Values estimated by a neural network for real and hypothetical materials:

Calculations on InCd2CuSe4 (space group I-42m, tetragonal) with ML-r²SCANh (remark: without LO-TO splitting) yield a highest-frequency Γ mode without LO–TO splitting of 208 cm-1. Calculations on Rh3Mg2O9 (space group I23, cubic) with ML-r2SCAN (remark: without LO-TO splitting) yield a highest-frequency Γ mode without LO–TO splitting of 680 cm-1. With ML-r²SCAN0, we obtain for AcSrNaS3 (space group Fmmm, orthorhombic) (remark: without LO-TO splitting) a highest-frequency Γ mode without LO–TO splitting of 273 cm-1. With ML-r2SCAN, we obtain for ordered Ba0.2Sr0.8O (space group C2/m, monoclinic) (remark: without LO-TO splitting) a highest-frequency Γ mode without LO–TO splitting of 415 cm-1. Calculations on K2UW2O10 (space group Pnma) with ML-r2SCAN (remark: without LO-TO splitting) yield a highest-frequency Γ mode without LO–TO splitting of 985 cm-1. With ML-r2SCAN, we obtain for MnSn2S4 (space group C2/m, monoclinic) (remark: without LO-TO splitting) a highest-frequency Γ mode without LO–TO splitting of 307 cm-1. Calculations on CaLaSi2 (space group I41/amd, tetragonal) with ML-r2SCAN (remark: without LO-TO splitting) yield a highest-frequency Γ mode without LO–TO splitting of 396 cm-1. Calculations on Co6Cd4Mn3Si9Se34 (space group R3, rhombohedral) with ML-r²SCAN+U (remark: without LO-TO splitting) yield a highest-frequency Γ mode without LO–TO splitting of 483 cm-1.